All results below come from a machine-learned surrogate that estimates what the named method would give; none is a calculation or measurement. Some random noise has been added.

The table lists the ML-estimated HSE06 neutral binding energy (referenced to the two isolated neutral defects, positive if pairing is favoured) for a pair of adjacent defects in zinc-blende ZnTe comprising Ni at a site normally held by Zn and substitutional H on the Te site as about 1.50 eV.
ML-estimated HSE06 puts the pairwise binding energy for vanadium at an interstitial site and Br occupying one O site side by side in rutile TiO2 (remark: all defects neutral) at -1.12 eV.
Based on ML-estimated HSE06, the defect binding energy (pair and separate parts all uncharged, positive means bound) for Ta at a site normally held by In and C substituting for P on neighbouring sites in zinc-blende InP is estimated at 2.1 eV.
The ML-estimated HSE06 result for the binding energy (drop in energy from two distant neutral defects to one neutral pair) of a single vanadium interstitial with interstitial Mo as its nearest neighbour in monoclinic HfO2 is 0.8 eV.
ML-estimated HSE06 predicts the neutral complex binding energy for TiO2 (I41/amd) containing Se substituting for O and a vacancy on the Ti sublattice as nearest neighbours to be 4.4 eV.
In the ML-estimated HSE06 description of the 1NN complex of a single As atom replacing Ti with one Al atom in place of a host Ti atom in TiO2 (P42/mnm), the neutral-state binding energy is 2.8 eV.
